Learned estimates of DFT results for possibly hypothetical materials.

ML-r2SCAN+U run on Sn₂PdPt₂PbO₁₂ (Pc, monoclinic), T = 300 K finished: lattice thermal conductivity without isotope scattering = 15 W/(m K)
ML-r2SCAN run on Al₃CrS₆ (R3, rhombohedral), T = 300 K finished: lattice thermal conductivity without isotope scattering = 8 W/(m K)
ML-r2SCAN run on Cu2ZnSiSe2O2 (Pc), temperature: 300 finished: isotopically pure average lattice thermal conductivity at 300 K (r2SCAN, BTE) = 1.8 W/(m K)
ML-r2SCAN+U run on Ca₃V₆Fe₃Bi₆O₃₄ (Fdd2, orthorhombic), T = 300 K finished: lattice thermal conductivity without isotope scattering = 1.2 W/(m K)
ML-r2SCAN run on Na₂RuO₆ (P4₂/mnm, tetragonal) finished: isotopically pure average lattice thermal conductivity at 300 K (r2SCAN, BTE) = 2.4 W/(m K)
ML-r2SCAN run on LiWSbO₆ (P4₁22, tetragonal), temperature: 300 finished: isotopically pure average lattice thermal conductivity at 300 K (r2SCAN, BTE) = 4 W/(m K)
ML-r2SCAN+D4 run on CsK3Te8S16 (P21) finished: isotopically pure average lattice thermal conductivity at 300 K (r2SCAN, BTE) = 0.3 W/(m K)
ML-r2SCAN run on C₄H₉CuNO₃ (P2₁/c, monoclinic), temperature: 300 finished: isotopically pure average lattice thermal conductivity at 300 K (r2SCAN, BTE) = 1.6 W/(m K)
ML-r2SCAN+rVV10 run on Tl₃YPu₂Se₆ (C2/m, monoclinic) finished: isotopically pure average lattice thermal conductivity at 300 K (r2SCAN, BTE) = 1.0 W/(m K)
ML-r2SCAN run on Ba₃MoO₆ (R-3, rhombohedral), T = 300 K finished: lattice thermal conductivity without isotope scattering = 2.7 W/(m K)
ML-r2SCAN+rVV10 run on RbKZn2AsP (P3m1), temperature: 300 finished: isotopically pure average lattice thermal conductivity at 300 K (r2SCAN, BTE) = 3 W/(m K)
ML-r2SCAN run on AgPdRuF₆ (P-31c, trigonal), T = 300 K finished: lattice thermal conductivity without isotope scattering = 1.3 W/(m K)
ML-r2SCAN run on Cu₂(NO₄)F (C2/c, monoclinic), T = 300 K finished: lattice thermal conductivity without isotope scattering = 1.5 W/(m K)
ML-r2SCAN+rVV10 run on In₂PrCl₅ (Pnma, orthorhombic), T = 300 K finished: lattice thermal conductivity without isotope scattering = 0.5 W/(m K)
ML-r2SCAN run on Tl₂VF₆ (I4/mmm, tetragonal) finished: isotopically pure average lattice thermal conductivity at 300 K (r2SCAN, BTE) = 0.7 W/(m K)
ML-r2SCAN+U run on Cu₂Mn₃O₈ (C2/m, monoclinic), T = 300 K finished: lattice thermal conductivity without isotope scattering = 15 W/(m K)